Machine-learning estimates, not calculations

| Crystal | Space group | Case | Method | Remark | Result |
|---|---|---|---|---|---|
| monoclinic ZrO2 | - | diffusion of interstitial N, q=+5 | ML-hybrid DFT (HSE06) | - | migration barrier 1.68 eV |
| hafnon (HfSiO4) | - | Mn-Si pair (Mn_Si–Si_Hf) | estimated hybrid DFT (HSE06) | - | complex binding energy for (Mn_Si-Si_Hf)³⁻ formed from Mn_Si²⁻ + Si_Hf⁻ (positive = bound) 0.73 eV |
| bixbyite In2O3 | Ia-3 | N on O's site next to Sc on In's site | ML-predicted hybrid DFT (HSE06) | shallow levels aren't counted | (0/-) defect level above the top of the valence band 2.08 eV |
| orthorhombic HfO2 | #29 | C-Lu pair (C_O–Lu_Hf) | estimated hybrid DFT (HSE06) | - | complex binding energy for (C_O-Lu_Hf)⁵⁺ formed from C_O⁶⁺ + Lu_Hf⁻ (positive = bound) 1.22 eV |
| zinc-blende Si0.5Ge0.5 | - | H-Ni pair (H_i–Ni_i), an ordered alloy | estimated hybrid DFT (HSE06) | - | complex binding energy for (H_i-Ni_i)⁺ formed from H_i⁺ + Ni_i⁰ (positive = bound) 0.38 eV |
| MgO | Fm-3m | I on O's site next to Na on Mg's site | ML-predicted hybrid DFT (HSE06) | - | complex binding energy for (I_O-Na_Mg)⁰ formed from I_O⁺ + Na_Mg⁻ (positive = bound) 0.76 eV |
| hexagonal GaN | - | La-K pair (La_Ga–K_i) | surrogate hybrid DFT (HSE06) | - | complex binding energy for neutral defects (positive = bound) 0.17 eV |
| cubic Y2O3 | - | Sn-Ni pair (Sn_Y–Ni_i) | surrogate hybrid DFT (HSE06) | - | complex binding energy for Fermi energy at the conduction band edge (positive = bound) 0.78 eV |
| monoclinic ordered Hf0.5Zr0.5O2 | #7 | Re-F pair (Re_Hf–F_i), an ordered alloy | ML-estimated hybrid DFT (HSE06) | - | complex binding energy for (Re_Hf-F_i)⁻ formed from Re_Hf⁰ + F_i⁻ (positive = bound) 0.1 eV |
| rutile TiO2 | #136 | Ga-Zr pair (Ga_O–Zr_Ti) | ML-estimated hybrid DFT (HSE06) | shallow levels aren't counted | (3+/+) defect level below the bottom of the conduction band 1.04 eV |
| beta-SiC | - | F-Se pair (F_Si–Se_C) | ML-predicted hybrid DFT (HSE06) | - | complex binding energy for (F_Si-Se_C)⁺ formed from F_Si⁻ + Se_C²⁺ (positive = bound) 3.22 eV |
| beta-Si3N4 | - | O-Se pair (O_N–Se_N) | estimated hybrid DFT (HSE06) | - | complex binding energy for (O_N-Se_N)²⁻ formed from O_N⁻ + Se_N⁻ (positive = bound) 1.33 eV |
| zinc-blende CdTe | #216 | Ca-Na pair (Ca_Cd–Na_Cd) | ML-estimated hybrid DFT (HSE06) | - | complex binding energy for Fermi energy at mid-gap (positive = bound) -0.01 eV |
| α-Al2O3 | - | F-Na pair (F_O–Na_Al) | ML-estimated hybrid DFT (HSE06) | shallow levels aren't counted | (2+/+) defect level below the bottom of the conduction band 7.83 eV |
| cubic diamond (C) | - | Pt-Be pair (Pt_C–Be_i) | ML-hybrid DFT (HSE06) | shallow levels aren't counted | (+/0) defect level above the top of the valence band 1.63 eV |
| sinoite (Si2N2O) | - | C-Cl pair (C_N–Cl_O) | estimated hybrid DFT (HSE06) | - | complex binding energy for (C_N-Cl_O)⁰ formed from C_N⁻ + Cl_O⁺ (positive = bound) 1.07 eV |
| diamond-cubic Si | - | vacancy-assisted diffusion of substitutional Ni on Si sites, q=0 | surrogate DFT (r2SCAN) | - | migration barrier 1.28 eV |
| tetragonal SnO | - | diffusion of interstitial Ge, q=0 | ML-estimated DFT (r2SCAN) | - | migration barrier 0.83 eV |
| cuprite Cu2O | - | diffusion of interstitial Zr, q=+4 | surrogate DFT (r2SCAN) | - | migration barrier 0.99 eV |
| C54 TiSi2 | - | vacancy-assisted diffusion of substitutional Y on Ti sites | surrogate DFT (r2SCAN) | - | migration barrier 3.98 eV |
| cubic BAs | F-43m | Ta on B's site next to Zr on B's site | ML-predicted hybrid DFT (HSE06) | - | complex binding energy for Fermi energy at the conduction band edge (positive = bound) 0.36 eV |
| Ge | Fd-3m | Hf migration by the interstitial mechanism, diamond-cubic, charge +1 | surrogate DFT (r2SCAN) | - | migration barrier 1.81 eV |
| monoclinic Ga2O3 | - | Al-W pair (Al_Ga–W_Ga) | surrogate hybrid DFT (HSE06) | - | complex binding energy for neutral defects (positive = bound) -0.04 eV |
| zinc-blende AlAs | - | Ga-Se pair (Ga_As–Se_As) | ML-predicted hybrid DFT (HSE06) | - | complex binding energy for (Ga_As-Se_As)⁰ formed from Ga_As⁻ + Se_As⁺ (positive = bound) 0.49 eV |